# A fitted model's guesses for possibly hypothetical materials (not first-principles results)

When the (0 1 0) face of Sr3Th2UAl2N7 (space group Cm) is calculated with ML-DFT-r2SCAN, the work function is 2.57 eV.
We ran ML-DFT-r2SCAN on the (0 0 1) face of SrY3Si4 (space group P-1) and found that its work function is 2.33 eV.